Machine-learning estimates, not calculations

wurtzite AlN, nearest-neighbour configuration of the H interstitial and Ga occupying one Al site; ML-predicted HSE06; binding energy of the complex formed via Ga_Al(0) + H_i(-1) → Ga_Al–H_i(-1): 0.06 eV
monoclinic HfO2, La_Hf substitutional defect and an extra Co atom between lattice sites side by side; surrogate HSE06; equilibrium binding energy at the conduction band's bottom: 0.19 eV
m-ZrO2, S occupying one O site and the W_Zr substitutional defect on neighbouring sites; ML-predicted HSE06; neutral binding energy: 0.49 eV
wurtzite GaN, oxygen in place of one nitrogen atom paired with substitutional phosphorus on the gallium sublattice; estimated HSE06; binding energy (Fermi level at mid-gap): -1.45 eV
HfZrO4 (space group Pc), S on O's site next to Zn on Hf's site, an ordered alloy; ML-HSE06; binding energy associated with S_O(+4) + Zn_Hf(0) → S_O–Zn_Hf(+4): 4.72 eV
diamond cubic Si (space group Fd-3m), B_Si substitutional defect and Ga occupying one Si site side by side; estimated HSE06; association energy for B_Si(-1) + Ga_Si(-1) → B_Si–Ga_Si(-2): -0.45 eV